Learned estimates of DFT results for materials that may not exist (not first-principles results).

Task: estimate the ML-r2SCAN+rVV10 result for TaN (100)/1L GaS.
Answer: unrelaxed work of separation 2.09 J/m²

Task: estimate the ML-r2SCAN+rVV10 result for Cd (0001)/1L GaSe.
Answer: unrelaxed work of separation 0.34 J/m²

Task: estimate the ML-r2SCAN+rVV10 result for RuO2 (110)/1L SnO.
Answer: unrelaxed work of separation 1.58 J/m²

Task: estimate the ML-r2SCAN+rVV10 result for TaC (100)/1L MoS2.
Answer: unrelaxed work of separation 0.79 J/m²

Q: What does ML-r2SCAN+rVV10 give for Cu3Au (111)/1L GaTe?
A: The unrelaxed work of separation is 0.73 J/m².

Task: estimate the ML-r2SCAN+rVV10 result for monolayer PtSe2 on Sn(100).
Answer: unrelaxed work of separation 0.49 J/m²

Q: What does ML-r2SCAN+rVV10 give for Ti3C2Cl2/1L PtS2?
A: The unrelaxed work of separation is 0.23 J/m².

Q: What does ML-r2SCAN+rVV10 give for Ru (11-20)/1L PdSe2?
A: The unrelaxed work of separation is 5.27 J/m².

Task: estimate the ML-r2SCAN+rVV10 result for Mo (111)/1L SnS2.
Answer: unrelaxed work of separation 7.90 J/m²

Task: estimate the ML-r2SCAN+rVV10 result for VN (100)/1L ZrNCl.
Answer: unrelaxed work of separation 0.54 J/m²

Task: estimate the ML-r2SCAN+rVV10 result for Nb (110)/1L HfS2.
Answer: unrelaxed work of separation 2.47 J/m²

Q: What does ML-r2SCAN+rVV10 give for Pb (111)/1L ZrNCl?
A: The unrelaxed work of separation is 0.33 J/m².

Task: estimate the ML-r2SCAN+rVV10 result for HfSiS/1L MoTe2.
Answer: unrelaxed work of separation 0.32 J/m²

Task: estimate the ML-r2SCAN+rVV10 result for ZrN (100)/1L arsenene.
Answer: unrelaxed work of separation 1.34 J/m²

Q: What does ML-r2SCAN+rVV10 give for Ir (111)/1L SnSe?
A: The unrelaxed work of separation is 1.81 J/m².

Q: What does ML-r2SCAN+rVV10 give for Ag (110)/1L ZrSe3?
A: The unrelaxed work of separation is 1.18 J/m².